crystal, symmetry, method, bulk resistivity at room temperature [μΩ-cm]
Sr2YZn9Pd6, "Pm, no. 6", ML-DFT (r2SCAN), 25.2
Y2Zn5Pd10Rh, "P1, no. 1", ML-DFT (r2SCAN), 21.5
AuCAs, "Cmc21, no. 36", ML-DFT (r2SCAN), 26.0
ScZr3C2ON, "R-3m, no. 166", ML-DFT (PBEsol), 19.8
ZrPdTe, "P-62m, no. 189", ML-DFT (r2SCAN), 129
Pd2Ge2Al, Cm, ML-DFT (r2SCAN), 21.5
Ca2In18CoSi12, "P-1, no. 2", ML-DFT (r2SCAN), 99
HfTa3C4, P21/m, ML-DFT (r2SCAN), 25.7